Formula	Symmetry	Case	Functional	Remark	Result
Mg<sub>2</sub>Ba<sub>2</sub>Sb<sub>3</sub>	C2/m	at 300 K	ML-r2SCAN+rVV10	-	lattice thermal conductivity κ<sub>pure</sub> of isotopically pure material 2.10 W/(m K)
SnMgAsP	Cc	-	ML-r2SCAN+rVV10	-	CBM effective mass 0.134 m0
Te<sub>70</sub>Se<sub>24</sub>P<sub>6</sub> glass	-	-	ML-r2SCAN+rVV10	a learned potential made the glass	mass density (ρ) 5.31 g/cm^3
AuCaP<sub>2</sub>	C2/c	-	ML-DFT-r2SCAN	-	heat of formation -0.68 eV per atom
La<sub>3</sub>AsP<sub>2</sub>	I4/mmm	-	ML-r2SCAN+rVV10	-	compression modulus 75 GPa
NiTaB<sub>2</sub>(0001) surface	R-3m	-	ML-DFT-r2SCAN	-	WF 4.54 eV
V<sub>2</sub>NbSi<sub>6</sub>(021) surface	C222	-	ML-DFT-r2SCAN	-	γ<sub>surf</sub> 2.07 J m-2
crystalline CrTi on amorphous ZrO2	-	-	ML-DFT-r2SCAN	a learned potential made the glass; this method failed a lab check	eWF 3.58 eV
Bi<sub>2</sub>O<sub>6</sub>S	C2/c	C on the O site	ML-r2SCAN with HSE06 band edges	further charges may be stable	charge-state transition level (0/-) referenced to the VBM 2.03 eV
Sn<sub>5</sub>Co<sub>3</sub>Mn<sub>2</sub>Hf<sub>5</sub>Li<sub>5</sub>	F-43m	diffusion of interstitial Hf, path: the easiest	ML-r2SCAN on a learned potential's paths	-	activation barrier for hopping 1.29 eV
PuLiKSe<sub>3</sub>	Cmcm	-	ML-r2SCAN+rVV10	-	heat of formation -1.58 eV per atom
HgGe<sub>2</sub>S<sub>4</sub>	I4/m	-	ML-r2SCAN+rVV10	-	CBM effective mass 0.51 m0
CaV<sub>2</sub>O<sub>6</sub> (calcium metavanadate)	C2/c	at 300 K	ML-DFT-r2SCAN	-	lattice thermal conductivity κ<sub>pure</sub> of isotopically pure material 1.83 W/(m K)
Cd<sub>2</sub>SO<sub>6</sub>H<sub>2</sub>	C2/c	Tm on the Cd site, in the growth that favours it most	ML-r2SCAN with HSE06 band edges	further charges may be stable	midgap formation energy 0.47 eV
Mn<sub>2</sub>Ca	Fd-3m	neutral vacancy on the Mn sublattice, Mn-rich	ML-DFT-r2SCAN	-	formation enthalpy 1.01 eV
Hf<sub>2</sub>PTe<sub>2</sub> homobilayer	-	-	ML-r2SCAN+rVV10	this method failed a lab check	work of separation 0.355 J m-2